Surrogate-model predictions

| Compound | Theory | Work of separation [J/m²] |
|---|---|---|
| cubic AlSb (110)/hexagonal NaO (10-10) | surrogate r²SCAN+rVV10 | 1.62 |
| bcc Cs (111)/B2 TiTc (111) | surrogate r²SCAN+rVV10 | 0.97 |